Machine-learning estimates, not calculations

When Y substituting for Ga paired with Y in place of one Ga atom in wurtzite GaN in P63mc is calculated with estimated HSE06, the complex binding energy for total charge 0 is -0.11 eV.

We ran ML-predicted r2SCAN on interstitial Hf diffusion in ZnS in F-43m (zinc-blende, charge 0) and found that its migration energy is 1.21 eV.

When a nearest-neighbor pair of a copper atom at an interstitial site and a vacancy on the aluminum site in α-Al2O3 is calculated with estimated HSE06 (remark: shallow levels aren't counted), the transition level above valence band (-1/-2) is 4.08 eV.

When substitutional S on the O sublattice paired with interstitial Cl in cubic Y2O3 is calculated with estimated HSE06, the binding energy of the pair in charge state 0 is 0.54 eV.

We ran ML-predicted HSE06 on Na on Hf's site next to Sb on Hf's site in Hf0.5Zr0.5O2 in hafnia's polar orthorhombic form, with Hf and Zr in alternate (001) planes and found that its energy lowering upon pairing, Na_Hf(-3) + Sb_Hf(-1) → Na_Hf–Sb_Hf(-4) is -0.19 eV.

We ran estimated HSE06 on a germanium vacancy paired with a cobalt atom at an interstitial site in diamond-cubic Ge in Fd-3m (remark: shallow levels aren't counted) and found that its CBM-referenced depth of ε(0/-1) is 0.63 eV.

We ran ML-estimated HSE06 on a copper interstitial beside a B_C substitution in diamond and found that its pair binding energy at total charge 0 is 1.64 eV.

When a nearest-neighbor pair of Ca replacing a Ge atom and C in place of one Ge atom in rutile GeO2 is calculated with surrogate HSE06, the binding energy (positive if they attract) (between neutral defects) is 1.5 eV.

We ran surrogate HSE06 on the Li_W-Nb_W pair in bulk 2H-WSe2 (remark: shallow levels aren't counted) and found that its (0/-1) level measured from the valence band maximum is 0.43 eV.

When S on O's site next to interstitial O in β-Ga2O3 is calculated with surrogate HSE06, the binding energy in the neutral charge state is 0.58 eV.

When Ca_B–V_B pair in the -4 charge state in BN in F-43m (zinc-blende) is calculated with ML-predicted r2SCAN, the rate-limiting migration barrier is 3.5 eV.

When Ti on the Si sublattice in the first coordination shell of substitutional Co on the Si site in 4H-SiC is calculated with estimated HSE06, the binding energy associated with Co_Si(0) + Ti_Si(0) → Co_Si–Ti_Si(0) is 0.22 eV.

We ran ML-estimated HSE06 on N_int in charge state +1 in Cu2O in Pn-3m (cuprite) and found that its kinetic barrier to long-range diffusion is 1.25 eV.

When Se atom at an interstitial site, q = +4 in monoclinic HfO2 is calculated with ML-estimated r2SCAN, the rate-limiting migration barrier is 2.79 eV.

We ran estimated HSE06 on the 1NN complex of one Mg atom in place of a host Al atom with As substituting for Al in wurtzite AlN in P63mc (remark: shallow levels aren't counted) and found that its ε(-1/-3) above the valence band maximum is 5.45 eV.

When Be on Si's site next to Mg on Si's site in α-quartz SiO2 is calculated with surrogate HSE06 (remark: shallow levels aren't counted), the +1/0 level, VBM-referenced is 0.82 eV.